These calculated values have been blurred a little, so none is exact.

Approximate r2SCAN (VASP, on a learned potential's structure, cutoff ev: 450, mesh ang: 32) predicts the GB segregation energy E_seg per defect for a Σ9(221) grain boundary in Cu with O in hole 1 to be -1.24 eV.
Question: For S_N–O_N in BN (boron nitride) (F4̄3m), what is the (0/+2) CTL above the VBM in approximate PBE0? Answer: 4.46 eV.
Going by approximate r2SCAN, the upper bound for the barrier height of long-range 3-D migration for vacancy-mediated Ge diffusion on the Ni sublattice in orthorhombic nickel monosilicide (Pnma) should be about 2.69 eV.
Estimated solute segregation energy at the strongest trapping site for bismuth in rhodium at 450 K (approximate r2SCAN): -1.4 eV.
Approximate r2SCAN (+2/+3) CTL above the VBM for C on O's site next to Ga on Al's site in α-Al2O3 (R-3c): 1.03 eV.
The table lists the approximate r2SCAN E_seg (relative to bulk GaN) for B in place of Ga or In at the interface of In0.25Ga0.75N on GaN(0001) (0.71×10¹⁴ per cm²) as about -0.30 eV.
For a system consisting of diffusion of interstitial Zn in diamond-cubic silicon (Fd3̄m, net charge 0), the approximate HSE06 barrier to long-range migration in three dimensions is about 0.8 eV.
The approximate r2SCAN (VASP, unrelaxed, k points: 4) value of the energy change on segregation from the bulk for sample 2 of the contact of amorphous Ti₀.₅₀(Si,Ge)0.50 on Si₀.₅Ge₀.₅ with Ge replaced by As at plane 4, site 3 (1 Ge and 3 Si neighbours) is -0.4 eV.
With approximate HSE06, the pairing energy (> 0 is attractive) for neutral pair from neutral constituents for Al on Ge's site next to Si on Ge's site in diamond-cubic Ge (Fd-3m) is about -0.63 eV.
The valence-band offset (WS₂ minus YOI) for an YOI/WS₂ van der Waals heterostructure (remark: this method failed a lab check: barrier for holes), according to approximate r2SCAN+rVV10 with HSE06 band edges, is about 1.0 eV.
Method: approximate r2SCAN; property: barrier to long-range migration in three dimensions; structure: S migration by the vacancy mechanism in LaAlO3 (R-3c, rhombohedral, on O's site, paired with a vacancy of O, charge +2); value: about 1.06 eV.
For the InAsP (93.75% P)/InGaAs (50% In) heterojunction, strained to InAs₀.₀₆₂₅P₀.₉₃₇₅ (001), the conduction-band offset (In₀.₅Ga₀.₅As minus InAs₀.₀₆₂₅P₀.₉₃₇₅) expected from approximate HSE06 + SOC is -0.20 eV.
System: vacancy-mediated Y diffusion on the Ti sublattice in rutile titanium dioxide (P4₂/mnm, net charge -5) (remark: The guest and the vacancy have formal charges of one sign, so they may repel, and be kept together only by the definition); functional: approximate r2SCAN; migration energy barrier along the [0 0 1] direction: about 1.90 eV.
